Surrogate-model predictions

Within surrogate HSE06, La substituting for W paired with a vacant Se site in 2H-WSe2 (remark: shallow levels aren't counted) is found to have a 0/-1 level below the conduction band minimum of 0.73 eV.

Within ML-HSE06, interstitial Co beside a Ba_Ga substitution in β-Ga2O3 is found to have a binding energy (positive if they attract) (Ba_Ga(+1) + Co_i(+2) → Ba_Ga–Co_i(+3)) of -0.35 eV.

The Li_Si-N_i complex in 4H-SiC in P63mc was studied in estimated HSE06, where its energy gain upon Li_Si(-3) + N_i(0) → Li_Si–N_i(-3) equals 0.81 eV.

Within surrogate HSE06, a nearest-neighbor pair of interstitial Na and a Si atom occupying an In site in zinc-blende InP in F-43m is found to have a binding energy (positive if they attract) (Si_In(+1) + Na_i(+1) → Si_In–Na_i(+2)) of -0.4 eV.

Within surrogate HSE06, Te on the O site paired with a O vacancy, q = 0 in MgO in Fm-3m (rock-salt) is found to have a rate-limiting migration barrier of 5.02 eV.

Within ML-HSE06, Mo_Ga bound to a nearest-neighbour Ga vacancy with charge -2 in GaN (wurtzite) is found to have a rate-limiting migration barrier of 2.8 eV.

Within ML-estimated HSE06, Cl interstitial carrying total charge +1 in bulk 2H-WS2 is found to have a rate-limiting migration barrier of 1.29 eV.

The Li-on-Hf substitution as a nearest neighbour of interstitial Cu in polar orthorhombic HfO2 was studied in surrogate HSE06, where its energy gain upon Li_Hf(0) + Cu_i(+2) → Li_Hf–Cu_i(+2) equals 1.37 eV.

A complex of F on the O site and a Ni atom at an interstitial site in rhombohedral LaAlO3 was studied in ML-HSE06, where its binding energy of the complex formed via F_O(+1) + Ni_i(+2) → F_O–Ni_i(+3) equals -0.17 eV.

Within ML-estimated HSE06, O on C's site next to interstitial Co in diamond (C) is found to have a binding energy (Fermi level at the valence band's top) of -0.48 eV.

A Sn_Hf substitution beside Be in place of one Si atom in hafnon, HfSiO4 was studied in surrogate HSE06 (remark: shallow levels aren't counted), where its location of ε(0/-1) above the valence band edge equals 1.47 eV.

Within ML-predicted HSE06, the 1NN complex of Ga occupying one Si site with P on the N sublattice in β-Si3N4 is found to have a binding energy (positive if they attract) (Ga_Si(0) + P_N(+1) → Ga_Si–P_N(+1)) of 2 eV.